Predictions of a model fitted to DFT for known or invented materials (not simulated directly).

(AsO)(BrF4) in I4cm was studied in ML-HSE, where its predicted band gap equals 3.65 eV.
fluorite calcium fluoride (111) on top of hexagonal AuSn(10-11) was studied in ML-r2SCAN+rVV10 (remark: this method failed a lab check), where its work of separation equals 0.40 J/m².
Within ML-r2SCAN+U, with HSE06's ε∞, Fe8MnCd3O16 in P-4m2, tetragonal is found to have a static dielectric constant of 16.0.
Al0.1875Ga0.8125P/AlP on GaP(110) was studied in ML-HSE06 with spin–orbit coupling (remark: this method failed a lab check), where its electron barrier from the first layer into the second equals -0.50 eV.
Within ML-r2SCAN+rVV10, CaH3IO6 in R3, rhombohedral is found to have a predicted band gap of 3.51 eV.
Within ML-r2SCAN+rVV10, amorphous C47Al36Hf17 oxynitride with 33% N (remark: a learned potential made the glass) is found to have a Young's modulus of 125 GPa.
CoC4O4·6H2O in P21/c, monoclinic was studied in ML-HSE, where its predicted band gap equals 3.89 eV.
Within ML-r2SCAN+rVV10, ZrMoO5 in Pnma is found to have a predicted band gap of 2.89 eV.
The (111) surface of Pr3ZrSi2N6 in P4/mmm was studied in ML-r²SCAN, where its adsorption energy of H by r2SCAN equals -0.93 eV.
the cubic dititanium carbide (111)/C-type praseodymium(III) oxide (110) interface, coincidence cell 2 was studied in ML-r2SCAN+rVV10 with HSE06 band edges (remark: this method failed a lab check; 4f levels left out), where its electron barrier equals 0.89 eV.
Within ML-r2SCAN with HSE06 band edges, a ZrPd3 contact on AlGaN2(000-1) (remark: this method failed a lab check) is found to have an electron barrier of 2.00 eV.
Re on amorphous SiO2 was studied in ML-r²SCAN (remark: a learned potential made the glass; this method failed a lab check), where its effective work function equals 4.29 eV.